Rough figures, taken from calculations and perturbed at random.

When a pair made of Ga-site Hf and Ga-site Hf in beta-gallium oxide (C2/m) is treated with approximate hybrid DFT (HSE06), the association energy (Hf<sub>Ga</sub><sup>+1</sup> + Hf<sub>Ga</sub><sup>+1</sup> ⇌ (Hf<sub>Ga</sub>–Hf<sub>Ga</sub>)<sup>+2</sup>, energy cost of separating the pair) is about -0.33 eV.
The approximate hybrid DFT (HSE06) result for the association energy (E<sub>F</sub> at the VBM, energy cost of separating the pair) of a pair made of Ge-site B and the Ge vacancy in zinc-blende SiGe (ordered mixed crystal) (remark: B_Ge–v_Ge(0) can rearrange into a lower defect; v_Ge(0) can rearrange into a lower defect) is 0.0 eV.
System: a pair made of Ga-site Al and O-site S in monoclinic gallium oxide; functional: approximate DFT (r2SCAN); association energy (Al<sub>Ga</sub><sup>0</sup> + S<sub>O</sub><sup>0</sup> ⇌ (Al<sub>Ga</sub>–S<sub>O</sub>)<sup>0</sup>, energy cost of separating the pair): about -0.06 eV.
If you need the association energy (E<sub>F</sub> at the CBM, energy cost of separating the pair) for N on Si's site next to interstitial N in diamond cubic Si (Fd-3m), approximate hybrid DFT (HSE06) gives about 2.14 eV.
In the case of a pair made of Hf-site W and the O vacancy in HZO (HfZrO<sub>4</sub>) (Pc, ordered mixed crystal), the association energy (W<sub>Hf</sub><sup>+2</sup> + V<sub>O</sub><sup>+2</sup> ⇌ (W<sub>Hf</sub>–V<sub>O</sub>)<sup>+4</sup>, energy cost of separating the pair) from approximate DFT (r2SCAN) is 0.30 eV.
If you need the association energy (Al<sub>In</sub><sup>0</sup> + Zn<sub>In</sub><sup>0</sup> ⇌ (Al<sub>In</sub>–Zn<sub>In</sub>)<sup>0</sup>, energy cost of separating the pair) for a pair made of In-site Al and In-site Zn in cubic indium oxide, approximate hybrid DFT (HSE06) gives 0.5 eV.
With the approximate hybrid DFT (HSE06) functional, the association energy (E<sub>F</sub> at midgap, energy cost of separating the pair) for a pair made of Zr-site La and Zr-site La in monoclinic zirconia works out to 0.3 eV.
The association energy (E<sub>F</sub> at the VBM, energy cost of separating the pair) obtained with approximate hybrid DFT (HSE06) for F on O's site next to Mg on Si's site in α-quartz SiO2 (P3221) (remark: the host may rearrange around F_O–Mg_Si(+2); the host may rearrange around Mg_Si(+1); a lower state of Mg_Si(+1) may be missing) is 1.53 eV.
With approximate hybrid DFT (HSE06), the association energy (F<sub>O</sub><sup>-1</sup> + Si<sub>La</sub><sup>-1</sup> + 3 e⁻ ⇌ (F<sub>O</sub>–Si<sub>La</sub>)<sup>-5</sup>, energy cost of separating the pair) for a pair made of O-site F and La-site Si in A-lanthanum oxide (remark: some electrons of F_O–Si_La(-5) may be the host's own; F_O–Si_La(-5) may not be converged; the host may rearrange around F_O–Si_La(-5)) is 2.9 eV.
Question: For a pair made of Sr-site Na and Sr-site Na in tetragonal strontium titanate (remark: sensitive to the host's soft mode; the perfect host can distort, which the reference lacks), what is the association energy (Na<sub>Sr</sub><sup>-1</sup> + Na<sub>Sr</sub><sup>-1</sup> ⇌ (Na<sub>Sr</sub>–Na<sub>Sr</sub>)<sup>-2</sup>, energy cost of separating the pair) in approximate hybrid DFT (HSE06)? Answer: -0.31 eV.
We report the approximate PBE0 association energy (Mg<sub>Zr</sub><sup>-2</sup> + V<sub>O</sub><sup>+2</sup> ⇌ (Mg<sub>Zr</sub>–V<sub>O</sub>)<sup>0</sup>, energy cost of separating the pair) for a pair made of Zr-site Mg and the O vacancy in monoclinic zirconia (P2<sub>1</sub>/c) as about 1.35 eV.
Density functional theory with approximate DFT (r2SCAN) puts the association energy (H<sub>i</sub><sup>+1</sup> + O<sub>i</sub><sup>+1</sup> ⇌ (H<sub>i</sub>–O<sub>i</sub>)<sup>+2</sup>, energy cost of separating the pair) for a pair made of a H interstitial defect and the O self-interstitial in polar orthorhombic hafnium oxide (Pca2<sub>1</sub>) at about -0.05 eV.
With approximate hybrid DFT (HSE06), the association energy (E<sub>F</sub> at the VBM, energy cost of separating the pair) for a pair made of a substitutional In dopant and a Li interstitial defect in diamond-cubic germanium (Fd-3m) is about 0.49 eV.
Approximate hybrid DFT (HSE06) | a pair made of Te-site P and Te-site P in zinc-blende ZnTe | association energy (E<sub>F</sub> at the CBM, energy cost of separating the pair) | about -0.3 eV
The table lists the approximate hybrid DFT (HSE06) association energy (N<sub>O</sub><sup>-1</sup> + Cu<sub>i</sub><sup>+1</sup> ⇌ (N<sub>O</sub>–Cu<sub>i</sub>)<sup>0</sup>, energy cost of separating the pair) for N on O's site next to interstitial Cu in monoclinic HfO2 (P21/c) as about 0.99 eV.
